ML estimates for known or invented materials (not calculations):

At the ML-r2SCAN level, the mercury–cadmium anti-site defect pair in HgCdSi2As4 (P222_1) (charge: 0) shows a close anti-site pair energy of 0.1 eV.